Estimates for ideal, clean interfaces

Formula & Functional & Remark & Result \\
\hline
interface between Ga (010) and α-cristobalite-type SiO$_2$ (001) & surrogate r²SCAN+rVV10 & this method failed a lab check: a work of adhesion's change between two substrates & work of interfacial separation per unit area 1.6 J m⁻² \\
I$\bar{4}$2d CuInSe$_2$ (101)/Pm$\bar{3}$m BaSnO$_3$ (110) stack & surrogate r²SCAN+rVV10 & - & interface separation energy 0.89 J m⁻² \\